Estimates from a network trained on simulations for possibly hypothetical materials

(11-21) hexagonal InPdNi surface [P-62m]; ML-RPBE; adsorption energy of CH3 by RPBE 0.92 eV